Estimates for ideal, clean interfaces

{"compound": "AlB2-type YSi2(10-11)/BaSnO3(100) interface", "method": "surrogate r2SCAN+rVV10", "remark": "this method failed a lab check: work of separation", "work of separation [J/m²]": 1.68}
{"compound": "Ca(001) coating on ZrSiO4(100)", "method": "surrogate r2SCAN+rVV10", "remark": "this method failed a lab check: a work of adhesion's change between two substrates", "work of separation [J/m²]": 1.36}
{"compound": "TaSi2(0001)/Cu2ZnGeSe4(001) interface", "method": "surrogate r2SCAN+rVV10", "remark": "this method failed a lab check: work of separation", "work of separation [J/m²]": 1.67}
{"compound": "P63/mmc CuS(0001) on Amm2 BaTiO3(010)", "method": "surrogate r2SCAN+rVV10", "remark": "this method failed a lab check: work of separation", "work of separation [J/m²]": 0.73}
{"compound": "β-MoTe2(001)/Nb2B3(111) interface", "method": "surrogate r2SCAN+rVV10", "work of separation [J/m²]": 1.05}
{"compound": "MnSb(10-10)/Pt2Ge(10-11) interface", "method": "surrogate r2SCAN+rVV10", "work of separation [J/m²]": 2.26}
{"compound": "NiAl(110)/Mo3Te4(01-12) interface", "method": "surrogate r2SCAN+rVV10", "work of separation [J/m²]": 1.03}
{"compound": "InP(111)A/Li3P(0001) interface", "method": "surrogate r2SCAN+rVV10", "work of separation [J/m²]": 1.35}
{"compound": "TiAl(101)/Mg2PN3(100) interface", "method": "surrogate r2SCAN+rVV10", "remark": "this method failed a lab check: work of separation", "work of separation [J/m²]": 1.52}
{"compound": "TiAlN2(110) [rock salt (100)]/NbGa3(001) interface", "method": "surrogate r2SCAN+rVV10", "work of separation [J/m²]": 1.74}
{"compound": "Ti(10-10)/TiTe2(0001) interface", "method": "surrogate r2SCAN+rVV10", "work of separation [J/m²]": 2.13}
{"compound": "BaMoO3(100)/NbRuSb(100) interface", "method": "surrogate r2SCAN+rVV10", "remark": "this method failed a lab check: work of separation", "work of separation [J/m²]": 1.66}
{"compound": "YGe(111)/PtTe(0001) interface", "method": "surrogate r2SCAN+rVV10", "work of separation [J/m²]": 1.05}
{"compound": "ScSi(010)/SrMg2N2(0001) interface", "method": "surrogate r2SCAN+rVV10", "remark": "this method failed a lab check: work of separation", "work of separation [J/m²]": 1.26}
{"compound": "Ti2AlN(0001)/Th(100) interface", "method": "surrogate r2SCAN+rVV10", "work of separation [J/m²]": 3.07}
{"compound": "Sr3GeO(010)/YN(100) interface", "method": "surrogate r2SCAN+rVV10", "work of separation [J/m²]": 0.92}